Properties predicted by machine learning (not first-principles results)

crystal	space group	case	theory	γ<sub>surf</sub> [J/m²]
AuMnZr<sub>6</sub>	I4/mmm, tetragonal	(211) slab	ML-r2SCAN meta-GGA	1.76